Q: What does ML-r2SCAN+rVV10 with HSE06 band edges give for P63/mmc WB2(0001) on Fd-3m La2Hf2O7(110) (remark: this method failed a lab check)?
A: The electron barrier is 2.12 eV.

Q: What does ML-r2SCAN+rVV10 with HSE06 band edges give for Ti8C5(0001) (R-3m) on top of InGaAs2(112) (P-4m2) [zincblende (110)] (remark: this method failed a lab check)?
A: The electron barrier is -0.16 eV.

Q: What does ML-r2SCAN+rVV10 with HSE06 band edges give for NiSi2(110) (Fm-3m) on top of GeTe(11-20) (R3m) (remark: this method failed a lab check)?
A: The electron barrier is 0.62 eV.

Task: estimate the ML-r2SCAN+rVV10 with HSE06 band edges result for Pnma Nb2C(011) on Pnma Sr2Ge(100) (remark: this method failed a lab check).
Answer: electron barrier 0.08 eV